Estimated by a model fitted to DFT

estimated r²SCAN+rVV10 predicts that orthorhombic WTe$_{2}$ (001) deposited on orthorhombic InI (010) (remark: this method failed a lab check: work of separation) has an ideal work of separation of 0.28 J m-2.
estimated r²SCAN+rVV10 predicts that P21/m TaS3(10-1) on R-3m YOF(0001) (remark: this method failed a lab check: work of separation) has an ideal work of separation of 0.25 J m-2.
estimated r²SCAN+rVV10 predicts that hexagonal Ti (10-10) deposited on hexagonal YSi$_{2}$ (10-10) has an ideal work of separation of 3.5 J m-2.
estimated r²SCAN+rVV10 predicts that P6/mmm ZrB2(0001) on R-3c LaAlO3(01-12) (remark: this method failed a lab check: work of separation) has an ideal work of separation of 1.97 J m-2.
estimated r²SCAN+rVV10 predicts that delafossite PtCoO$_{2}$ (01-12) deposited on cubic ScPtSb (110) (remark: this method failed a lab check: work of separation) has an ideal work of separation of 2.77 J m-2.
estimated r²SCAN+rVV10 predicts that MgCu2-type YPt$_{2}$ (110) deposited on γ-Sr$_{2}$GeSe$_{4}$ (010) (remark: this method failed a lab check: work of separation) has an ideal work of separation of 1.22 J m-2.
estimated r²SCAN+rVV10 predicts that hexagonal Nb$_{3}$Se$_{4}$ (11-20) deposited on cubic Mo$_{3}$Si (100) has an ideal work of separation of 1.94 J m-2.
estimated r²SCAN+rVV10 predicts that body-centered cubic W (100) deposited on hexagonal Nb$_{2}$AlC (0001) has an ideal work of separation of 5.45 J m-2.